ZrGe2 in P6222, (11-20) surface by an ML model of the study of adsorption in HSE06+D4 (starting from r2SCAN's structures) => adsorption energy of hydrogen from HSE06 with the D4 dispersion correction -0.37 eV
Co3Ir2Al5 in No. 166, (11-20) facet by an ML model of the study of adsorption in HSE06+D4 (starting from r2SCAN's structures) => adsorption energy of hydrogen from HSE06 with the D4 dispersion correction -0.91 eV
Nb6Fe6N in No. 227, (100) facet by an ML model of the study of adsorption in HSE06 (starting from r2SCAN's structures) => ΔE_ads(H2O) at the HSE06 level -0.95 eV
Ta3GaSi in No. 65, (010) facet by ML-DFT-r2SCAN => meta-GGA (r2SCAN) adsorption energy for *O -2.46 eV
Ta3GeSi5 in No. 47, (001) facet by ML-RPBE => *CO adsorption energy ΔE from RPBE -1.09 eV
Bi2CoPSe2 in P21, (102) surface by ML-RPBE => DFT-RPBE adsorption energy E_ads of H -0.11 eV
Sr5Ag2In in No. 140, (112) facet by ML-RPBE => DFT-RPBE adsorption energy E_ads of H -0.55 eV
Li2Cu3Ge in P63/mmc, (10-12) surface by an ML model of the study of adsorption in HSE06+D4 (starting from r2SCAN+rVV10's structures) => ΔE_ads(CO) at the HSE06-D4 level -1.06 eV